Surrogate-model predictions for possibly hypothetical materials:

LiGa(NNa2)4 (space group P21) | ML-r2SCAN+rVV10 | average electron effective mass: 0.268 m_e
Al7CaLaO (space group Im-3m, No. 229) | ML-r2SCAN | ω_p: 4.42 eV
Cu(111) on Si-ended RuSi(111) (caesium chloride structure) | ML-r2SCAN+rVV10 (remark: this method failed a lab check) | work of separation: 2.96 J/m²
Ba8Be6H4O18Ti3 (space group P1, No. 1), (100)-oriented surface, from the bulk band edges | ML-r2SCAN | ionization potential: 4.51 eV
cesium thallium plutonium oxide (Cs3Tl2PuO6) (space group P6_3/mmc, No. 194) | ML-r2SCAN (remark: without LO-TO splitting) | highest optical phonon frequency at Γ: 638 cm-1
YPt3 on O-terminated diamond(110) | ML-r2SCAN | areal energy density of the interface: 0.99 J/m²
Co2HgSnSe3S (space group Cm), interstitial Cl | an ML model of the study of a defect (r2SCAN, against HSE06's band edges) (remark: further charges may be stable) | defect formation energy E_f (E_F at midgap, most favorable chemical potentials): 1.74 eV
Ca5Ge5N2Na (space group Pmmn, No. 59) | ML-r2SCAN | incompressibility: 54 GPa
ML h-BN on a platinum ditelluride electrode | ML-r2SCAN+rVV10 with HSE06 band edges (remark: this method failed a lab check) | electron injection barrier: 3.18 eV
Rh3Os13 intermetallic (space group P1, No. 1) | ML-r2SCAN, quasi-harmonic to first order | r2SCAN-calculated average linear thermal expansivity at T = 300 K: 5.6 ppm/°C
ordered Cs0.5Rb1.5Te (space group Pmc2_1, No. 26) | ML-r2SCAN+rVV10 | effective mass of holes: 2.56 m_e
B-terminated hafnium diboride (0001) with an antimony(0001) overlayer | ML-r2SCAN+rVV10 (remark: this method failed a lab check) | work of separation: 1.44 J/m²